Surrogate-model predictions

α-Al2O3, Ga substituting for Al and one Na atom in place of a host Al atom side by side by ML-HSE06 → E_B (neutral) 0.14 eV
4H-SiC, F at a site normally held by C next to O occupying one C site by ML-estimated HSE06 → charge-conserving binding energy for F_C(+1) + O_C(+2) → F_C–O_C(+3) -0.1 eV
alpha-quartz SiO2, Li_i defect in the first coordination shell of the Ca-on-Si substitution by estimated HSE06 → binding energy of the neutral pair 7.06 eV
monoclinic Ga2O3, complex of K at a Ga site and Sc at a Ga site by surrogate HSE06 → binding energy evaluated at mid-gap 0.1 eV